Approximate values from a learned model for materials that may not exist:

Task: estimate the ML-r2SCAN+rVV10 result for YPSe₂S₂ (space group I-4, No. 82) (at 300 K).
Answer: isotopically pure lattice thermal conductivity 1.14 W/(m K)

Q: What does ML-r2SCAN give for Sr₄N₂HBr (space group R-3m, No. 166) (temperature: 300)?
A: The mean lattice thermal conductivity with one isotope of each element at 300 K by the Boltzmann equation in r2SCAN is 3.6 W/(m K).

Q: What does ML-r2SCAN+rVV10 give for FrKSnS₃ (space group C2/m, No. 12) (at 300 K)?
A: The isotopically pure lattice thermal conductivity is 0.52 W/(m K).

Q: What does ML-r2SCAN+rVV10 give for Na₄HgTe₂ (space group P4/mmm, No. 123) (temperature: 300)?
A: The mean lattice thermal conductivity with one isotope of each element at 300 K by the Boltzmann equation in r2SCAN is 0.88 W/(m K).

Task: estimate the ML-r2SCAN result for Zr₂TaGeSeN₅ (space group P-3m1, No. 164) (at 300 K).
Answer: isotopically pure lattice thermal conductivity 17.1 W/(m K)

Task: estimate the ML-r2SCAN result for CaMg2(AsO4)2 (space group P-3) (at 300 K).
Answer: isotopically pure lattice thermal conductivity 3.4 W/(m K)

Q: What does ML-r2SCAN+rVV10 give for cadmium tellurite (space group Pnma, No. 62) (temperature: 300)?
A: The mean lattice thermal conductivity with one isotope of each element at 300 K by the Boltzmann equation in r2SCAN is 2.10 W/(m K).

Task: estimate the ML-r2SCAN result for RbNa₂Ca₅PPb₂O₁₂ (space group P-1, No. 2).
Answer: mean lattice thermal conductivity with one isotope of each element at 300 K by the Boltzmann equation in r2SCAN 1.62 W/(m K)